Source of all values: a machine-learned model estimating the named method's output, not calculations or measurements. Some random noise has been added.

Method: ML-HSE06; property: binding energy E_b (neutral pair from neutral constituents, energy released on pairing); structure: the As-Pd pair (As_Se–Pd_i) in 2H-WSe2 (No. 194); value: 1.8 eV.
ML-r²SCAN | Au (111) on Pd-terminated delafossite-type PdCoO2 (0001) with nitrogen impurities at 1.0e15 cm⁻² between them (remark: not checked against measurements) | relaxed work of separation (cost per unit area of detaching the film, with the impurity on the more favourable face) | 0.15 J m-2
Entry for the C–Ta complex (C_i–Ta_Ge) in zinc-blende Si0.5Ge0.5 (F-43m, #216, modeled as an ordered alloy): ML-HSE06 binding energy (positive if they attract) (between neutral defects) = 2.78 eV.
If you need the relaxed separation work for the Sc (0001)/TaN-terminated ε-Fe2N-type Ta2N (11-21) boundary decorated with hydrogen at a coverage of 1 ML (remark: this method has passed no lab check, and failed one on pairs that react), ML-r²SCAN+rVV10 gives 3.0 J m-2.
The ML-HSE06 prediction for the Eb (> 0 is attractive) for neutral pair from neutral constituents of an interstitial Al atom neighboring an interstitial Pt atom in diamond cubic Si (Fd-3m) is 1.24 eV.
ML-r²SCAN predicts the relaxed work of adhesion for the interface between Sb (0001) and TaN-terminated TaN (11-21) (ε-TaN type) containing 10.7 zirconium atoms per square nanometre (remark: not checked against measurements) to be 2.5 J m-2.
For carbon occupying one Si site at the buried interface of Ti2Ga3-covered Si (001) (remark: an idealized interface), the bulk-to-interface transfer energy (dopant energy at the best interface site minus that in the semiconductor) at the ML-r²SCAN level of theory is -1.15 eV.
When a complex of an adsorbed nickel atom and substitutional silicon on the S site at nearest-neighbour separation in 1L-WS2 (remark: all defects neutral) is treated with ML-HSE06, the binding energy is 2.6 eV.
Based on ML-r²SCAN+rVV10, the relaxed separation work (lower of the values for leaving the impurity on the film or on the substrate) for CuPd (110)/rock salt-type VN (001) with oxygen at a dose of 1.2e15 cm^-2 between film and substrate (remark: this method has passed no lab check, and failed one on pairs that react) is estimated at 1.0 J m-2.
The ML-r²SCAN functional places the relaxed film-substrate work of separation for Au (001) on GeO2 (100) (rutile type) with boron impurities at 1.2e15 cm⁻² trapped beneath the film (remark: not checked against measurements) at 0.81 J m-2.
According to ML-HSE06, the binding energy (positive if they attract) (between neutral defects) for the Mo-Ta pair (Moᵢ–Taᵢ) in diamond-cubic germanium (Fd3̄m, no. 227) equals about 1.4 eV.
Using ML-r²SCAN, we find that the interface segregation energy (lowest-energy interface site minus semiconductor bulk site) for an interstitial manganese atom at the Zn (hcp)/Ge (001) interface (remark: an idealized interface) is about -1.9 eV.
Entry for Sb (0001)/Fe2P-type Pd2Si (11-21) with chlorine at a coverage of 2.14 ML between film and substrate (remark: this method has passed no lab check, and failed one on pairs that react): ML-r²SCAN+rVV10 film-substrate work of separation (including relaxation, with the impurity remaining on the surface where it is more stable) = about 1.4 J m-2.
Note on Ni (001) in contact with β-NaFeO2-type LiGaO2 (010) across an interface containing 5.6e14 fluorine atoms per square centimetre (remark: this method failed a lab check: a work of adhesion's change between two substrates): relaxed work of adhesion with ML-r²SCAN+rVV10 is 1.6 J m-2.
Q: What is the ML-HSE06 complex binding energy (neutral pair from neutral constituents, positive = bound) for the Si-O pair (Si$_{Sn}$–O$_{i}$) in cassiterite (SnO$_2$)? A: about 0.2 eV.
The ML-r²SCAN+rVV10 data give the relaxed work of separation for CuAu (101) on monoclinic tungsten trioxide-type WO3 (001) with 6.5e14 atoms/cm² of fluorine between them (remark: this method failed a lab check: a work of adhesion's change between two substrates) as 0.9 J m-2.
For the incremental interstitial binding energy for the vacancy-centred PV cluster in elemental silicon after capturing interstitial boron (remark: all defects neutral), the ML-HSE06 value is 6.59 eV.
